Estimated by a model fitted to DFT

ML-predicted r2SCAN+rVV10 predicts that TaB2(0001) on ScGe(111) has a work of separation of 3.7 J/m². ML-predicted r2SCAN+rVV10 predicts that MoSi2(101) on Sn(100) has a work of separation of 1.8 J/m². ML-predicted r2SCAN+rVV10 predicts that Pm-3n V3Ge(100) on Immm Ti3B4(001) has a work of separation of 3.5 J/m². ML-predicted r2SCAN+rVV10 gives Ce(111)/LiCl(001) (remark: this method failed a lab check: a work of adhesion's change between two substrates) a work of separation of 0.5 J/m². ML-predicted r2SCAN+rVV10 gives CdTe(100) on KBr(100) a work of separation of 0.3 J/m². ML-predicted r2SCAN+rVV10 predicts that Cs2S(100) on 4H SiC(11-20) has a work of separation of 0.5 J/m². ML-predicted r2SCAN+rVV10 gives Au(111) on Ti(0001) a work of separation of 4.5 J/m². ML-predicted r2SCAN+rVV10 predicts that PdTe(10-11) on Cu(111) has a work of separation of 1.9 J/m².